{"compound": "TlGeTaS5", "space_group": "#2", "method": "ML-r2SCAN", "bulk elastic modulus [GPa]": 19.0}
{"compound": "Ba4SbAsI2", "space_group": "#10", "system": "(011)-oriented surface, from the bulk band edges", "method": "ML-r2SCAN+rVV10", "valence band maximum below the vacuum level [eV]": 3.33}
{"compound": "Si0.625Ge0.375/Si0.15625Ge0.84375 on Ge(001)", "method": "ML-HSE06 with spin–orbit coupling", "remark": "this method failed a lab check", "conduction band lineup (second layer measured from the first layer) [eV]": 0.47}
{"compound": "barium calcium iridium oxide (Ba3CaIrO6)", "space_group": "#167", "system": "neutral Ba vacancy defect, at the Ba-rich extreme", "method": "ML-r2SCAN", "E_f [eV]": 5.66}
{"compound": "Ta2FeNi3 intermetallic", "space_group": "#28", "method": "ML-r2SCAN", "plasma energy ħω_p (r2SCAN) [eV]": 2.80}
{"compound": "a-SiO2/(Te,Rb)Ox/a-HfO2 (Te:Rb = 75:25 in the interlayer)", "method": "ML-r2SCAN", "remark": "a learned potential made the glass; this method failed a lab check; the HfO2 is largely crystalline", "threshold voltage shift ΔVth [V]": -1.238}
{"compound": "amorphous In18Sb11Ba47Se24", "method": "ML-r2SCAN", "remark": "a learned potential made the glass", "static relative permittivity": 19.6}
{"compound": "Gd2OSe2", "space_group": "P-6c2", "method": "ML-r2SCAN", "electronic contribution to the dielectric constant": 6.75}
{"compound": "gadolinium oxide (Gd2O3)", "space_group": "#12", "system": "O vacancy defect", "method": "ML-r2SCAN with HSE06 band edges", "remark": "further charges may be stable", "donor level (+/0) above Ev [eV]": 4.22}
{"compound": "P-4m2 InGaP2(112) [zincblende (110)] on R-3 CaSnO3(0001)", "method": "ML-r2SCAN+rVV10 with HSE06 band edges", "valence band lineup (film measured from the substrate) [eV]": 1.17}
{"compound": "NaSr2NdTi4O12", "space_group": "P-42m", "method": "ML-r2SCAN+rVV10", "remark": "4f levels left out", "estimated band-gap energy [eV]": 2.37}
{"compound": "amorphous hafnium silicon lanthanum oxynitride (Si/(Hf+Si+La) = 0.3, La/(Hf+Si+La) = 0.06, N/(N+O) = 0.12)", "method": "ML-r2SCAN with HSE06's shift", "remark": "a learned potential made the glass; this method failed a lab check", "estimated Tauc optical gap [eV]": 4.67}
{"compound": "a-B0.51Si0.25Al0.24O1.63", "method": "ML-r2SCAN+rVV10", "remark": "a learned potential made the glass", "Young's modulus of elasticity [GPa]": 48.9}
{"compound": "AlB2-type YSi2(10-11) on NdTe(100)", "method": "ML-r2SCAN+rVV10", "remark": "this method failed a lab check", "interfacial work of separation [J m-2]": 1.11}
{"compound": "crystalline HfAlN2 gate on amorphous Al2O3", "method": "ML-r2SCAN", "remark": "a learned potential made the glass", "unrelaxed work of separation [J m-2]": 2.59}
{"compound": "cadmium zinc osmium telluride (Cd8Zn3OsTe12)", "space_group": "#1", "system": "Zn vacancy defect", "method": "ML-r2SCAN with HSE06 band edges", "remark": "further charges may be stable", "acceptor level (0/−) above Ev [eV]": 0.24}
{"compound": "1L WSe2 on a Td-MoTe2 electrode", "method": "ML-r2SCAN+rVV10", "unrelaxed work of separation W_sep [J m-2]": 0.27}
{"compound": "copper aluminum oxide (CuAlO2)", "space_group": "#166", "system": "Cu vacancy diffusion, ion charge: 1, path: the easiest", "method": "ML-r2SCAN on a learned potential's paths", "migration barrier [eV]": 1.06}
{"compound": "AgP4N7", "space_group": "Pmn21", "method": "ML-HSE06", "estimated band-gap energy [eV]": 4.65}
{"compound": "Y3Ag2 intermetallic", "space_group": "#123", "system": "neutral Ag vacancy defect, at the Ag-rich extreme", "method": "ML-r2SCAN", "E_f [eV]": 1.27}
{"compound": "C6H9N2O5P", "space_group": "#9", "method": "ML-r2SCAN", "average linear thermal expansion coefficient at room temperature [ppm/K]": 18.6}
{"compound": "thallium radium bromide (Tl6RaBr8)", "space_group": "#5", "method": "ML-r2SCAN+rVV10", "effective hole mass [mₑ]": 1.32}
{"compound": "SrSiN2", "space_group": "#166", "system": "Si on the Sr site, in the growth regime where the defect forms most readily", "method": "ML-r2SCAN with HSE06 band edges", "remark": "further charges may be stable", "defect formation energy with EF halfway between the VBM and CBM [eV]": 2.67}
{"compound": "ThNI", "space_group": "#129", "system": "Mn replacing Th", "method": "ML-r2SCAN+rVV10 with HSE06 band edges", "remark": "further charges may be stable", "acceptor level (0/−) above Ev [eV]": 0.52}